* Cs9Ba10Ge4B9Te10Se12 (P-1): ML-G0W0 with spin-orbit coupling estimated band gap E_g 2.68 eV
* Ca2ZrSnO6 (R3): ML-DD-r2SCANH with spin-orbit coupling estimated band gap E_g 6.92 eV
* Sn23H14O (P-62m): ML-HSE06 estimated band gap E_g 0.73 eV
* K3Ta3Ag6Te8S4 (Cm): ML-GW (G0W0@HSE06) estimated band gap E_g 2.51 eV
* Mg2SeS (Pmmn): ML-evGW0 estimated band gap E_g 4.32 eV
* Ba5Si2Ag41MoAu15 (Pmmn): ML-HSE06 estimated band gap E_g 0.00 eV
* RbSc2F7 (Cmmm): ML-HSE06 estimated band gap E_g 8.22 eV
* C8H6Br2O4 (P41212): ML-HSE06 estimated band gap E_g 4.61 eV